Surrogate-model predictions

crystal, theory, remark, W_sep [J m⁻²]
I41/amd dimolybdenum nitride (101)/Fddd RuGa2(001) stack, estimated r2SCAN+rVV10, this method failed a lab check: work of separation, 3.88
R-3m KLuS2(10-14) on R-3m RbTmS2(10-14), estimated r2SCAN+rVV10, -, 1.13
Pnma lanthanum yttrium oxide (001)/P4/nmm lanthanum fluorosulfide (001) stack, estimated r2SCAN+rVV10, -, 0.84
cerium(001)/SnO2-terminated cubic perovskite-structured barium stannate (001) interface, estimated r2SCAN+rVV10, this method failed a lab check: a work of adhesion's change between two substrates, 2.97
I4/mmm TiAl3(101) on P4/mbm Hf3Si2(110), estimated r2SCAN+rVV10, -, 3.95
copper(001)/carbon(0001) (graphite type) interface, estimated r2SCAN+rVV10, this method failed its lab check, 0.46
Imma BaAg2(011)/Pmc21 ScAlN2(100) [wurtzite (11-20)] stack, estimated r2SCAN+rVV10, this method failed a lab check: work of separation, 1.09
P6222 tantalum digermanide (10-11)/I4/mmm zirconium dihydride (112) stack, estimated r2SCAN+rVV10, -, 2.48
Ibam V6Si5(010) on Fd-3m LaNi2(100), estimated r2SCAN+rVV10, -, 3.26
Fm-3m iridium(100)/Fm-3m lithium bromide (100) stack, estimated r2SCAN+rVV10, this method failed a lab check: work of separation, 0.68
Pm-3m trinickel silicide (100)/P2/c scandium tantalate (010) stack, estimated r2SCAN+rVV10, this method failed a lab check: work of separation, 1.63
Pm-3m ScPt(110)/I4/mcm Hf2Ge(211) stack, estimated r2SCAN+rVV10, -, 2.93
palladium(001)/Ta-terminated CuAl2-structured ditantalum boride (001) interface, estimated r2SCAN+rVV10, "this method has passed no lab check, and failed one on pairs that react", 5.52
Fm-3m HfC(100) on P21/c LaVO4(011), estimated r2SCAN+rVV10, this method failed a lab check: work of separation, 0.61
Fm-3m lutetium monosulfide (100)/P63/m Nb3S4(10-10) stack, estimated r2SCAN+rVV10, -, 1.35
Fm-3m dysprosium dihydride (111)/Cmmm Nb5B6(010) stack, estimated r2SCAN+rVV10, -, 2.65